Estimates from a network trained on simulations for real and hypothetical materials:

ML-r2SCAN run on Mg4Mn2Cd4Se5S5 [I-4m2, tetragonal] finished: high-frequency dielectric constant ε∞ (r2SCAN) = 5.0
ML-r2SCAN+rVV10 run on ZrIr3(110) (Pm-3m) on top of NaHoS2(0001) (R-3m) (remark: this method failed a lab check) finished: work of separation W_sep = 1.2 J/m2
an ML model of the study of adsorption in HSE06 (starting from r2SCAN's structures) run on lanthanum zirconium nitride (LaZrN2) [R-3m, rhombohedral], (10-14) surface finished: HSE06 adsorption energy of Cl = -2.3 eV
ML-r2SCAN run on Sr5Nb3Cu2C2O18 [P-1, triclinic] finished: me* = 5 mₑ
ML-r2SCAN run on Sr-Mg-Zn compound SrMg9Zn3 [C2/m, monoclinic] finished: K0 = 43 GPa
ML-HSE06 with spin–orbit coupling run on junction between AlP0.875Sb0.125 and In0.25Al0.75As (substrate: Ge(110)) (remark: this method failed a lab check) finished: barrier height for electrons going from AlP0.875Sb0.125 to In0.25Al0.75As = 0.3 eV
ML-r2SCAN run on platinum silicide (Pt2Si) [I4/mmm, tetragonal] (remark: without LO-TO splitting) finished: ω_max(Γ) = 360 cm-1
ML-r2SCAN with HSE06's shift run on amorphous Sn83Co17 oxide (remark: a learned potential made the glass; this method failed a lab check) finished: predicted Tauc-plot optical bandgap = 2.3 eV
ML-r2SCAN run on CaYP7O20 [Pm, monoclinic] finished: hole effective mass = 12 mₑ
ML-r2SCAN run on ordered Mg0.5Zn0.5Sb [Pca21, orthorhombic] finished: static εr = 26
ML-r2SCAN run on alpha-Ti2Se, (100) surface finished: r²SCAN ΔE_ads(H) = -1.4 eV
ML-r2SCAN run on Ho3Hf6Si5B12 [P31m, trigonal] finished: average linear thermal expansion coefficient at 300 K = 6 ×10⁻⁶ K⁻¹
ML-r2SCAN+U run on PdMg(SO3)2 [C2/m, monoclinic] finished: enthalpy of formation = -1.6 eV atom⁻¹
ML-r2SCAN+U and HSE06 run on MoOF3 [P212121, orthorhombic] finished: static εr = 8
ML-RPBE run on alpha-Mn3O4, (001) surface finished: RPBE adsorption energy of C = 3.8 eV
ML-r2SCAN run on Tm-Pt-Sn compound TmPt2Sn [P63/mmc, hexagonal] finished: plasma frequency = 4.9 eV